Calculated results with some random noise added

Crystal & Case & Method & Result \\
\hline
wurtzite GaN & complex of one Sc atom in place of a host Ga atom and F substituting for N at nearest-neighbour separation & approximate HSE06 & (+2/0) level measured from the valence band maximum 2.44 eV \\
α-Al2O3 & single Zn atom replacing Al paired with the Hf-on-Al substitution at nearest-neighbour distance & approximate HSE06 & transition level above valence band (0/-1) 7.72 eV \\
monoclinic HfO2 & In_Hf-Nb_Hf complex & approximate HSE06 & ε(0/-1) above the valence band maximum 4.14 eV \\